S7H16AgB11N4 [P-1] by ML-r²SCAN+rVV10 -> hole effective mass mh* 8 m₀
β-Ga₂O₃(2̄01) covered by ScPt₃ by ML-r²SCAN with HSE06 band edges (remark: this method failed a lab check) -> ΦBn 0.1 eV
Cd3SeS2 [Immm] by ML-r²SCAN+rVV10 -> ΔEf -0.7 eV atom⁻¹
BaSr₂Mg₃Mo₁₂O₄₂ [#63] by ML-DFT-r2SCAN -> CBM effective mass 6 m₀
ZnWO₃F₂ [#63], O-site Br (Br_O) by ML-r²SCAN with HSE06 band edges (remark: further charges may be stable) -> (+1/0) charge transition level above the VBM 3.9 eV
Mo₃Y/a-Al₂O₃ interface by ML-DFT-r2SCAN (remark: a learned potential made the glass; this method failed a lab check) -> effective work function 3.5 eV
GaAs0.5Sb0.5/Zn0.25Cd0.1875Mg0.5625S on GaAs(001) by ML-HSE06 + spin-orbit coupling (remark: this method failed a lab check) -> valence band offset (GaAs₀.₅Sb₀.₅ relative to Zn₀.₂₅Cd₀.₁₈₇₅Mg₀.₅₆₂₅S) 2.5 eV
Ca₄CdGaNiSn₃(101̄1) slab [#146] by ML-r²SCAN+rVV10 -> γ_surf 0.9 J/m^2
amorphous Ge₉Si₁₄As₁₂S₆₅ by ML-DFT-HSE06 (remark: a learned potential made the glass) -> estimated band gap (tail states excluded) 3.2 eV
amorphous Si₂₅As₁₆Se₅₉ by ML-r²SCAN+rVV10 (remark: a learned potential made the glass) -> mass density (ρ) 3.5 g/cm3
single-layer BiOBr in contact with Sn(101) by ML-r²SCAN+rVV10 with HSE06 band edges (remark: this method failed a lab check) -> ΦBn -0.4 eV
Ag₂V₂Te₃(101̄0) slab [#194], from the bulk band edges by ML-DFT-HSE06 -> IP 5.2 eV
SrAcMgAsO₆ [#41] by ML-DFT-HSE06 -> estimated energy band gap 4.8 eV
CaAl₂O₄ (calcium monoaluminate) [#14], Ca-site La (La_Ca), in the growth that favours it most by ML-r²SCAN with HSE06 band edges (remark: further charges may be stable) -> defect formation energy at mid-gap -1.2 eV
CsFeBF₆ [#5] by ML-DFT-HSE06 -> estimated energy band gap 4.1 eV
V₂ZnInSe₄ [#31] by ML-GW (G₀W₀@r²SCAN) -> estimated energy band gap 0.7 eV
Ba₂GaGeN [#11], Ge-site Sb (Sb_Ge), in the growth that favours it most by ML-r²SCAN+rVV10 with HSE06 band edges (remark: further charges may be stable) -> defect formation energy at mid-gap 0.3 eV
amorphous Si₀.₇₄Y₀.₂₆O₁.₁₆N₀.₄₇₄ by ML-DFT-HSE06 (remark: a learned potential made the glass) -> estimated band gap including tail states 4.6 eV
crystalline Ti₃AlC₄/a-HfO₂ interface by ML-DFT-r2SCAN (remark: a learned potential made the glass) -> work of separation with slabs frozen at the interface geometry 3.6 J/m^2
Na2Ca6Si4O15 [P2/c], O vacancy, in the growth that favours it most by ML-r²SCAN with HSE06 band edges (remark: further charges may be stable) -> defect formation energy at mid-gap 0.5 eV
Ta₄Ni₃ [#191] by ML-DFT-r2SCAN -> shear modulus μ 116 GPa
Mg₃NF₃(100)/CaO(100) interface by ML-r²SCAN+rVV10 (remark: this method failed a lab check) -> W_sep 0.8 J/m^2
BaTiO₃/BaₓPb₁₋ₓTiO₃ (x = 0.5) heterojunction, strained to KTa₀.₅Nb₀.₅O₃ (001) by an ML model of a dielectric-dependent hybrid + spin-orbit coupling (remark: this method failed a lab check) -> valence band offset (BaTiO₃ relative to Ba₀.₅Pb₀.₅TiO₃) -0.6 eV
FeBe₄Ge(110) slab [#216] by ML-RPBE -> RPBE adsorption energy of H -0.6 eV
Hf4Zr2V9Fe12 [P-1] by ML-DFT-r2SCAN -> shear modulus μ 75 GPa
interface between Pt(001) and Cu₂O(111) by ML-r²SCAN+rVV10 with HSE06 band edges -> ΦBn 1.2 eV
Nd₄PdO₇(001) slab [#2] by ML-DFT-r2SCAN (remark: 4f levels left out) -> IP 5.1 eV
NaScZrO₄(001) slab [#26], from the bulk band edges by ML-DFT-r2SCAN -> IP 6.5 eV
olivine-type Mg₂SnSe₄, Sn-on-Se antisite (Sn_Se) by ML-DFT-HSE06 (remark: further charges may be stable) -> (0/−1) charge transition level above the VBM 2.0 eV
ordered CuIn₀.₅Al₀.₅S₂ [#82], In-site Hf (Hf_In) by ML-r²SCAN with HSE06 band edges (remark: further charges may be stable) -> (0/−1) charge transition level above the VBM 2.1 eV
Rb₂TcBr₆(0001) slab [#148] by ML-r²SCAN+rVV10 -> IP 6.2 eV
H₄PdC₆N(100) slab [#1] by ML-DFT-r2SCAN -> γ_surf 0.1 J/m^2